# Learned estimates of DFT results for materials that may not exist (not simulated directly)

Na₂TiBr₆O₁₈ (R3̄, #148) was studied in ML-r2SCAN shifted to the HSE06 gap, where its α_direct at λ = 589 nm equals 0.0 per μm.

GaCsNa₂F₆ (P2₁/c, #14) was studied in ML-r2SCAN shifted to the HSE06 gap, where its α_direct at λ = 589 nm equals 0.0 per μm.

In₂MgS₂Se₂ (C2, #5) was studied in ML-r2SCAN+rVV10 shifted to the HSE06 gap, where its α_direct at λ = 589 nm equals 0.0 per μm.

Within ML-r2SCAN shifted to the HSE06 gap, Ti₃Ca₂O₈ (P6₃mc, #186) is found to have an α_direct at λ = 589 nm of 0.0 per μm.

Within ML-r2SCAN shifted to the HSE06 gap, NiNaK₂F₆ (I4/mmm, #139) is found to have an α_direct at λ = 589 nm of 0.0 per μm.

Mn3Cr5Cd3O21 (R-3c) was studied in ML-r2SCAN+U shifted to the HSE06 gap, where its α_direct at λ = 589 nm equals 0.1 per μm.

Within ML-r2SCAN+rVV10 shifted to the HSE06 gap, BiIn₇Zn₂Te₆S₈ (R32, #155) is found to have an α_direct at λ = 589 nm of 0.5 per μm.

PtBi₂Tl₂Rb₂O₉ (C2/m, #12) was studied in ML-r2SCAN shifted to the HSE06 gap, where its α_direct at λ = 589 nm equals 0.0 per μm.

Within ML-r2SCAN+rVV10 shifted to the HSE06 gap, Ni₃C₆Se₄S₂O₁₈F₁₈ (P1, #1) is found to have an α_direct at λ = 589 nm of 0.0 per μm.

Fr₃YTa₂O₈ (P3̄m1, #164) was studied in ML-r2SCAN shifted to the HSE06 gap, where its α_direct at λ = 589 nm equals 0.0 per μm.

Within ML-r2SCAN shifted to the HSE06 gap, FeLuGeO₅ (C2/c, #15) is found to have an α_direct at λ = 589 nm of 0.0 per μm.

C₃H₁₂BiI₃N₆S₃ (Cc, #9) was studied in ML-r2SCAN shifted to the HSE06 gap + spin-orbit coupling, where its α_direct at λ = 589 nm equals 0.0 per μm.

Within ML-r2SCAN+rVV10 shifted to the HSE06 gap, C₁₆H₁₂N₆Pd (P2₁/c, #14) is found to have an α_direct at λ = 589 nm of 0.0 per μm.

Gd₃Rb₆K₂CsBr₁₈ (P3̄m1, #164) was studied in ML-r2SCAN+rVV10 shifted to the HSE06 gap, where its α_direct at λ = 589 nm equals 0.0 per μm.

YSF (P-6m2) was studied in ML-r2SCAN shifted to the HSE06 gap, where its α_direct at λ = 589 nm equals 0.0 per μm.

Within ML-r2SCAN shifted to the HSE06 gap, BiPdSc (F4̄3m, #216) is found to have an α_direct at λ = 589 nm of 44.8 per μm.

Within ML-r2SCAN+rVV10 shifted to the HSE06 gap, GeV2O6 (Pbca) is found to have an α_direct at λ = 589 nm of 0.1 per μm.

Within ML-r2SCAN shifted to the HSE06 gap, Tm₆SiMo₆O₂₃ (Fd3̄m, #227) is found to have an α_direct at λ = 589 nm of 7.0 per μm.

NbKCs₂BSe₇ (P1̄, #2) was studied in ML-r2SCAN+rVV10 shifted to the HSE06 gap, where its α_direct at λ = 589 nm equals 1.1 per μm.

KMnF₄·H₂O (C2/c, #15) was studied in ML-r2SCAN+U shifted to the HSE06 gap, where its α_direct at λ = 589 nm equals 0.0 per μm.

Within ML-r2SCAN+rVV10 shifted to the HSE06 gap, PuI3Cl (Imma) is found to have an α_direct at λ = 589 nm of 15.3 per μm.

Within ML-r2SCAN shifted to the HSE06 gap, B₂WO₆ (P3̄1m, #162) is found to have an α_direct at λ = 589 nm of 0.0 per μm.

PbCrO3(SeO3) (P-1) was studied in ML-r2SCAN shifted to the HSE06 gap, where its α_direct at λ = 589 nm equals 2.1 per μm.

CuCaF₄ (P2₁/c, #14) was studied in ML-r2SCAN shifted to the HSE06 gap, where its α_direct at λ = 589 nm equals 0.0 per μm.

YbKCs₂Cl₆ (Fm3̄m, #225) was studied in ML-r2SCAN+rVV10 shifted to the HSE06 gap, where its α_direct at λ = 589 nm equals 0.0 per μm.

Ba3Dy2O5Cl2 (I4/mmm) was studied in ML-r2SCAN shifted to the HSE06 gap, where its α_direct at λ = 589 nm equals 0.0 per μm.

Within ML-r2SCAN+rVV10 shifted to the HSE06 gap, Mg₃Ca₈Sr₄S₁₅ (Pm, #6) is found to have an α_direct at λ = 589 nm of 0.0 per μm.

Within ML-r2SCAN shifted to the HSE06 gap, Na8Sr2Li4CaN6 (Cc) is found to have an α_direct at λ = 589 nm of 2.1 per μm.

Within ML-r2SCAN shifted to the HSE06 gap, AgYSeS (Cmm2, #35) is found to have an α_direct at λ = 589 nm of 0.0 per μm.

K₂NiLi₂S₆ (P312, #149) was studied in ML-r2SCAN shifted to the HSE06 gap, where its α_direct at λ = 589 nm equals 3.6 per μm.

Within ML-r2SCAN shifted to the HSE06 gap, Ta₂O₅ (Pbam, #55) is found to have an α_direct at λ = 589 nm of 0.0 per μm.

Within ML-r2SCAN+rVV10 shifted to the HSE06 gap, Na8Bi2Te (Immm) is found to have an α_direct at λ = 589 nm of 16.3 per μm.